A fitted model's guesses.

[ML-r2SCAN] Zr6Sc11InIr in Fm-3m, (111) surface: work function = 3.46 eV
[ML-r2SCAN+rVV10] a-Ge34C66 (at.%, 2.176 g/cm3) (remark: a learned potential made the glass): energy of formation ΔE_f = 0.57 eV per atom
[ML-r2SCAN] Ti6SnN in R-3m, neutral N vacancy, N-rich: ΔE_f = 4.47 eV
[ML-r2SCAN+rVV10] a-Si0.65B0.35O1.07N0.5 (remark: a learned potential made the glass): volumetric mass density = 2.29 g/cm^3